Approximate values from a learned model for possibly hypothetical materials:

At the ML-r2SCAN+rVV10 with HSE06 band edges level, F-43m CdTe(110) on Fd-3m Ge(100) shows an Ev(CdTe) - Ev(Ge) of -0.96 eV.
At the ML-r2SCAN+rVV10 level, MgP2RhF12 [C2/m, monoclinic] shows a valence-band hole effective mass of 25.0 m₀.
At the ML-HSE06 level, an oxygen-site vacancy in Cd3CaC4SeO14 [R32, rhombohedral] (remark: further charges may be stable) shows an E(0/−1) - E_VBM of 3.87 eV.
At the ML-r2SCAN+rVV10 level, C17H20N2 [P21] shows a valence-band hole effective mass of 8.6 m₀.
According to ML-r2SCAN, a V2AlC/c-BN(110) Schottky junction has an interface energy per unit area of 2.77 J m-2.
At the ML-r2SCAN with HSE06 band edges level, a neodymium-for-radium substitution in Gd2RaO4 [Pnma, orthorhombic] (remark: further charges may be stable; 4f levels left out) shows an E(+1/0) - E_VBM of 4.54 eV.
At the ML-r2SCAN level, RhPd8Ca2Sr [Pm, monoclinic] shows a formation energy of -0.47 eV/atom.
At the ML-r2SCAN level, a dilute Al solute in Ru [I-43m] shows a ΔH_sol (elemental solute reference) of -0.91 eV.